These calculated values have been blurred a little, so none is exact

Crystal	System	Functional	Result
rhombohedral lithium tantalate	Va_O-mediated F_O diffusion, charge state +1	approximate r2SCAN	energy barrier for migration in at least the [1 2 -1] direction 2.2 eV
rutile germanium dioxide	Va_O-mediated F_O diffusion, charge state +1	approximate r2SCAN	migration barrier in all three dimensions 3.5 eV